These calculated values have been blurred a little, so none is exact

According to approximate HSE06, C on O's site in monoclinic HfO2 (space group P21/c) (remark: the host may rearrange around C_O(+6); C_O(+6) may not be converged) has a transition level (4+/6+) below Ec of 3.31 eV.
According to approximate HSE06, the N_O-v_O complex in β-Ga₂O₃ (space group C2/m) has a triple donor level (2+/3+) below Ec of 3.68 eV.
At the approximate HSE06 level, the F_N-Zn_Ga complex in gallium nitride (GaN) shows a transition level (-/+) below Ec of -0.13 eV.